Estimated by a model fitted to DFT

According to ML-predicted r2SCAN+rVV10, I4/mmm Bi₂O₂Se (103)/Fm3̄m Rb₂Se (110) has a W_sep of 0.56 J m⁻².

According to ML-predicted r2SCAN+rVV10, I4/mmm TaNi2(001) on F-43m InAs(110) (remark: this method failed a lab check: work of separation) has a W_sep of 2.58 J m⁻².

According to ML-predicted r2SCAN+rVV10, Cmmm Nb₅B₆ (010)/Immm LiC (101) (remark: this method failed a lab check: work of separation) has a W_sep of 2.48 J m⁻².

At the ML-predicted r2SCAN+rVV10 level, Pm3̄m FeNi₃ (100)/Fm3̄m Au (100) shows a W_sep of 3.42 J m⁻².

According to ML-predicted r2SCAN+rVV10, Pnma Ni₂Ge (001)/Fm3̄m Th (111) has a W_sep of 3.87 J m⁻².

According to ML-predicted r2SCAN+rVV10, Fm3̄m CaSe (100)/Fm3̄m K₂PdCl₆ (100) has a W_sep of 0.25 J m⁻².

At the ML-predicted r2SCAN+rVV10 level, P6/mmm VB₂ (101̄2)/Pm3̄m BaSnO₃ (110) (remark: this method failed a lab check: work of separation) shows a W_sep of 3.02 J m⁻².

According to ML-predicted r2SCAN+rVV10, Fd3̄m Ti₂C (100)/P6₃/mmc Ti (0001) has a W_sep of 3.76 J m⁻².

According to ML-predicted r2SCAN+rVV10, Pca2₁ HfO₂ (100)/I4/mmm Ca₄As₂O (001) has a W_sep of 0.93 J m⁻².

At the ML-predicted r2SCAN+rVV10 level, P4/mmm TaRu(101) on P6/mmm LaGa2(10-12) shows a W_sep of 2.82 J m⁻².

At the ML-predicted r2SCAN+rVV10 level, Imma BaAg₂ (112)/Fm3̄m Ag (100) shows a W_sep of 1.67 J m⁻².

According to ML-predicted r2SCAN+rVV10, P6₃/mmc LaSeF (101̄2)/Fm3̄m SrS (100) has a W_sep of 0.9 J m⁻².

At the ML-predicted r2SCAN+rVV10 level, Fm3̄m Au (111)/F4̄3m NbFeSb (100) (remark: this method failed a lab check: work of separation) shows a W_sep of 2.36 J m⁻².

At the ML-predicted r2SCAN+rVV10 level, Fd3̄m LuRh₂ (111)/P6₃/mmc MoSe₂ (0001) (remark: this method failed a lab check: work of separation) shows a W_sep of 1.37 J m⁻².

At the ML-predicted r2SCAN+rVV10 level, F4̄3m AlSb (100)/P6₃/mmc MoTe₂ (0001) shows a W_sep of 0.31 J m⁻².

At the ML-predicted r2SCAN+rVV10 level, Im3̄m Cr (110)/I4/mcm Ba₃TiS₅ (001) (remark: this method failed a lab check: work of separation) shows a W_sep of 1.18 J m⁻².

At the ML-predicted r2SCAN+rVV10 level, I4₁/a CaMoO₄ (001)/Pna2₁ CdP₂ (100) shows a W_sep of 0.62 J m⁻².

According to ML-predicted r2SCAN+rVV10, Fm3̄m NaBr (110)/F4̄3m SiC (110) has a W_sep of 0.81 J m⁻².

At the ML-predicted r2SCAN+rVV10 level, P4/nmm Ba2OTe(001) on P4/nmm LaOBr(001) shows a W_sep of 0.24 J m⁻².

According to ML-predicted r2SCAN+rVV10, Pm3̄m Pd₃Sn (110)/P6₃/mmc Ti₃AlC₂ (0001) has a W_sep of 4.34 J m⁻².

According to ML-predicted r2SCAN+rVV10, Pnma Cr₃C₂ (001)/I4/mmm ZrAl₃ (001) has a W_sep of 4.28 J m⁻².

At the ML-predicted r2SCAN+rVV10 level, P6̄2m CaP (101̄0)/F4̄3m AgI (110) shows a W_sep of 1.08 J m⁻².

According to ML-predicted r2SCAN+rVV10, F4̄3m ZnTe (100)/P4/nmm BaHfN₂ (001) has a W_sep of 1.2 J m⁻².

At the ML-predicted r2SCAN+rVV10 level, Pt₃Sn (111) in contact with Al-terminated Ti₃AlC₂ (0001) (312 MAX structure) (remark: this method has passed no lab check, and failed one on pairs that react) shows a W_sep of 3.75 J m⁻².